crystal & theory & remark & result \\
\hline
amorphous gallium-antimony-selenium (20 at.% Ga, 4 at.% Sb and 76 at.% Se) & ML-HSE & a learned potential made the glass & estimated bandgap without tail states 1.74 eV \\
amorphous arsenic-antimony-tellurium-sulfur (3 at.% As, 26 at.% Sb, 37 at.% Te and 34 at.% S) & ML-HSE & a learned potential made the glass & estimated bandgap without tail states 1.43 eV \\
amorphous Al67Mg25Sb8 oxide & ML-r²SCAN & a learned potential made the glass & estimated electronic band gap taking tail states into account 3.51 eV \\
amorphous Ge39Ta12S49 & ML-r2SCAN+D3 & a learned potential made the glass & estimated bandgap without tail states 1.70 eV \\
amorphous gallium-tellurium-selenium (49 at.% Ga, 39 at.% Te and 12 at.% Se) & ML-r2SCAN+D3 & a learned potential made the glass & estimated bandgap without tail states 1.55 eV \\
amorphous silicon-antimony-tellurium-sulfur (5 at.% Si, 9 at.% Sb, 35 at.% Te and 51 at.% S) & ML-r2SCAN+D3 & a learned potential made the glass & estimated bandgap without tail states 1.25 eV \\
amorphous germanium-arsenic-antimony-sulfur (21 at.% Ge, 18 at.% As, 7 at.% Sb and 54 at.% S) & ML-r2SCAN+D3 & a learned potential made the glass & estimated bandgap without tail states 1.93 eV \\
amorphous As42Si13Te33Se12 & ML-r2SCAN+D3 & a learned potential made the glass & estimated bandgap without tail states 1.29 eV \\